Estimated by a model fitted to DFT

At the ML-predicted hybrid DFT (HSE06) level, vacancy-mediated Ti diffusion on the Si sublattice in 3C-SiC (space group F4̄3m) (+1 charge state) shows a migration barrier of 6.59 eV.
According to ML-estimated hybrid DFT (HSE06), a complex of a Pd substitutional and a Ge substitutional in diamond cubic Si (space group Fd3̄m) (remark: shallow levels aren't counted) has a (2+/1+) thermodynamic transition level below the conduction band edge of 1.12 eV.
At the estimated hybrid DFT (HSE06) level, B on Al's site next to Y on Al's site in alpha-Al2O3 (space group R-3c) shows an association energy (positive = bound) for Fermi level in the middle of the gap of 0.43 eV.
According to ML-estimated hybrid DFT (HSE06), Taᵢ migration in tetragonal SnO (space group P4/nmm) (neutral) has a migration barrier of 1.05 eV.
According to ML-predicted hybrid DFT (HSE06), Sn on Hf's site next to interstitial Na in monoclinic HfO2 (space group P21/c) has an association energy (positive = bound) for Sn_Hf⁰ + Naᵢ¹⁺ → (Sn_Hf-Naᵢ)¹⁺ of 0.19 eV.
At the estimated hybrid DFT (HSE06) level, a complex of P substituting for Ga and Li substituting for Ga in α-GaN shows an association energy (positive = bound) for Fermi level at the valence band maximum of 0.83 eV.
According to ML-estimated hybrid DFT (HSE06), a complex of an interstitial vanadium atom and N substituting for O in alpha-quartz SiO₂ has an association energy (positive = bound) for Fermi level at the valence band maximum of -0.12 eV.
According to surrogate hybrid DFT (HSE06), a complex of an interstitial F atom and P substituting for N in h-BN (space group P6₃/mmc) has an association energy (positive = bound) for P_N⁰ + Fᵢ⁰ → (P_N-Fᵢ)⁰ of 2.26 eV.
At the ML-estimated hybrid DFT (HSE06) level, a complex of a Zn substitutional and a vanadium substitutional in diamond-cubic Ge (space group Fd3̄m) shows an association energy (positive = bound) for Fermi level at the conduction band minimum of 0.21 eV.
At the ML-estimated hybrid DFT (HSE06) level, a complex of an interstitial H atom and Sb substituting for Ge in zinc blende Si₀.₅Ge₀.₅ (ordered alloy) (remark: shallow levels aren't counted) shows a (2+/0) thermodynamic transition level above the valence band edge of 0.01 eV.
According to estimated hybrid DFT (HSE06), a complex of C substituting for O and Be substituting for Zr in monoclinic ZrO₂ (space group P2₁/c) has an association energy (positive = bound) for neutral pair from neutral constituents of 6.09 eV.
According to surrogate hybrid DFT (HSE06), a complex of Ta substituting for Ti and Si substituting for O in anatase TiO₂ (space group I4₁/amd) has an association energy (positive = bound) for Si_O⁰ + Ta_Ti¹⁺ → (Si_O-Ta_Ti)¹⁺ of 0.13 eV.
According to estimated DFT (r2SCAN), Sbᵢ migration in diamond-cubic C (space group Fd3̄m) (+1 charge state) has a migration barrier of 5.92 eV.
According to surrogate hybrid DFT (HSE06), a complex of Mg substituting for Sn and Cl substituting for O in cassiterite (SnO₂) (remark: shallow levels aren't counted) has a (1+/0) thermodynamic transition level above the valence band edge of 0.7 eV.
According to ML-DFT (r2SCAN), Br migration by the interstitial mechanism in LiTaO3 (space group R3c) (rhombohedral, charge +1) has a migration barrier of 1.04 eV.
According to ML-predicted hybrid DFT (HSE06), a complex of Mg substituting for Si and In substituting for Si in hafnon (HfSiO₄) has an association energy (positive = bound) for In_Si¹⁺ + Mg_Si¹⁺ → (In_Si-Mg_Si)²⁺ of 0.58 eV.